# ML estimates for materials that may not exist (not first-principles results)

Formula, Method, Remark, Ec(β-Al0.75Ga1.25O3) - Ec(β-Al0.5In0.25Ga1.25O3) [eV]
"junction between β-Al0.5In0.25Ga1.25O3 and β-Al0.75Ga1.25O3, pseudomorphic on β-Al0.25Ga1.75O3(−201)", an ML model of a dielectric-dependent hybrid + SOC, this method failed a lab check, 0.33